## a-SiO2 covered by La3Sr
ML-r²SCAN results
remark: a learned potential made the glass; this method failed a lab check
effective work function: 2.97 eV

## a-HfO2 covered by AgW, with 2 O/nm² at the interface
ML-r²SCAN results
remark: a learned potential made the glass; this method failed a lab check
effective work function: 4.31 eV

## a-Al2O3 covered by scandium
ML-r²SCAN results
remark: a learned potential made the glass; this method failed a lab check
effective work function: 3.44 eV

## a-HfO2 covered by Hf3W
ML-r²SCAN results
remark: a learned potential made the glass; this method failed a lab check
effective work function: 3.49 eV

## a-Al2O3 covered by largely disordered Ca3Ir
ML-r²SCAN results
remark: a learned potential made the glass; this method failed a lab check
effective work function: 3.18 eV

## a-ZrO2 covered by Sc3Au
ML-r²SCAN results
remark: a learned potential made the glass; this method failed a lab check
effective work function: 3.59 eV

## crystalline TiN on amorphous Al2O3 with 4.5 O/nm² between them
ML-r²SCAN results
remark: a learned potential made the glass; this method failed a lab check
effective work function: 5.42 eV

## a-HfO2 covered by Ni3Zr
ML-r²SCAN results
remark: a learned potential made the glass; this method failed a lab check
effective work function: 3.91 eV

## a-HfO2 covered by crystalline TaTi, with 4.5 O/nm² at the interface
ML-r²SCAN results
remark: a learned potential made the glass; this method failed a lab check
effective work function: 3.74 eV

## a-HfO2 covered by crystalline Ti3ZrC4, with 2 O/nm² at the interface
ML-r²SCAN results
remark: a learned potential made the glass; this method failed a lab check
effective work function: 3.50 eV

## a-ZrO2 covered by crystalline Rh3TaC4
ML-r²SCAN results
remark: a learned potential made the glass; this method failed a lab check
effective work function: 4.23 eV

## NiV on amorphous HfO2 with 4.5 O/nm² between them
ML-r²SCAN results
remark: a learned potential made the glass; this method failed a lab check
effective work function: 4.37 eV